At the ML-r2SCAN level, Pd2Ni3CuCo12Zn6 (P4bm) shows a predicted band gap of 0.0 eV.
At the ML-HSE06 level, BiLiS2 (bismuth lithium sulfide) (P2_1/m) shows a predicted band gap of 1.9 eV.
At the ML-r2SCAN+rVV10 level, a-C–H (89 at.% C and 11 at.% H, 2.406 g/cc) (remark: a learned potential made the glass) shows a formation energy E_f of 0.5 eV atom⁻¹.
According to ML-r2SCAN and r2SCAN+rVV10, Ag2TiMgBaTe5 (P2_1) has an electronic part of the relative permittivity (εel) of 10.